Rough figures, taken from calculations and perturbed at random

compound  space group  case  functional  remark  result
wurtzite GaN  P63mc  Fe on the Ga sublattice and one As atom in place of a host N atom on neighbouring sites  approximate HSE06  -  pair binding energy (As_N(0) + Fe_Ga(-1) → As_N–Fe_Ga(-1)) 0.75 eV
β-Ga2O3  -  Sn at a site normally held by Ga and Si substituting for Ga on neighbouring sites  approximate HSE06  -  binding energy (positive if they attract) (between neutral defects) -0.52 eV
anatase TiO2  -  N_O-V_O pair  approximate HSE06  N_O–v_O(+1) is lower with its parts further apart; a level of N_O–v_O may be missing  binding energy (positive if they attract) (N_O(-1) + v_O(+2) → N_O–v_O(+1)) 0.14 eV
4H-SiC  -  Be on the Si site beside Al in place of one Si atom  approximate HSE06  -  complex binding energy, Al_Si(-1) + Be_Si(0) → Al_Si–Be_Si(-1) -0.16 eV
wurtzite ZnO  P63mc  nearest-neighbor pair of Li in place of one Zn atom and Li at a Zn site  approximate HSE06  -  thermodynamic 0/-1 level above the valence band 0.07 eV
HfSiO4  -  diffusing C interstitials, q = +4, zircon-type  approximate r2SCAN  -  migration enthalpy (along [0 0 1]) 2.18 eV
θ-Al2O3  -  Hf on Al's site next to Mg on Al's site  approximate HSE06  -  pair binding energy at total charge 0 0.51 eV
InGaZnO4  P2/m  Al substituting for Zn with the H_i defect as its nearest neighbour, an ordered alloy  approximate HSE06  -  binding energy for E_F pinned at mid-gap -0.4 eV